Rough figures, taken from calculations and perturbed at random

Task: estimate the approximate HSE06 result for a Li interstitial beside Sn substituting for Hf in monoclinic HfO2.
Answer: transition level for +1/-1 relative to the VBM 3.76 eV